an ML model of an optimally tuned hybrid with spin-orbit coupling gives AgSbCdZnS4 [Pc, No. 7] a predicted energy band gap of 2.57 eV.

ML-DFT (r2SCAN) predicts that a (100) slab of Hg2BeS3 [Cmc21, No. 36] has an ionization energy of 6.10 eV.

ML-r2SCAN with HSE06 band edges predicts that antisite Ca on the Li sublattice in Li2CaO2 [P63/mmc, No. 194] (remark: further charges may be stable) has an E(+/0) - E_VBM of 5.32 eV.

ML-r2SCAN+rVV10 predicts that KNd2Se3 [P-3m1, No. 164] has an enthalpy of formation of -2.08 eV atom⁻¹.

ML-DFT (r2SCAN) predicts that RhBO3 [Pnma] has a me* of 2.15 m_0.

ML-DFT (r2SCAN) gives cesium osmiamate [Pnma, No. 62] (remark: without LO-TO splitting) a maximum zone-center phonon frequency (no LO-TO splitting) of 1205 cm⁻¹.

ML-r2SCAN with HSE06's shift predicts that amorphous Zr0.82Nb0.18O2.09 (remark: a learned potential made the glass; this method failed a lab check) has a predicted band gap energy by the Tauc method of 4.47 eV.

ML-hybrid DFT (HSE06) gives Mg2Fe5OF13 [Cm, No. 8] a predicted energy band gap of 1.79 eV.

ML-DFT (r2SCAN) gives Mg4AgAu2 [R-3m] a bulk modulus of 71 GPa.

ML-DFT (r2SCAN) predicts that Cu3Ga/a-ZrO2, with 7 O/nm² at the interface (remark: a learned potential made the glass; this method failed a lab check) has an effective work function (EWF) of 4.97 eV.

ML-DFT (r2SCAN) gives a (100) slab of BePdW2O8 [P42/m, No. 84] a specific surface energy of 0.36 J m-2.

ML-hybrid DFT (HSE06) predicts that Sn2TiO6 [P42/mnm, No. 136] has a static dielectric constant of 21.2.

ML-DFT (r2SCAN) gives La4Y4Sb6Te21 [P-3, No. 147] a predicted energy band gap of 0.93 eV.

ML-r2SCAN+rVV10 with HSE06 band edges gives I-42d AgAlSe2(101) on Fd-3m Si(100), fit 2 a ΔEv (film relative to the substrate) of -0.93 eV.

ML-RPBE predicts that a (111) slab of FeIrV2 [P4/mmm, No. 123] has a hydrogen adsorption energy calculated with the RPBE functional of -0.67 eV.

ML-DFT (r2SCAN) gives SrYB12 [Fm-3m] a resistivity ρ at 300 K of 10.2 uOhm cm.